LiLaAsH in No. 129 | ML-r2SCAN meta-GGA | CBM effective mass 0.32 m0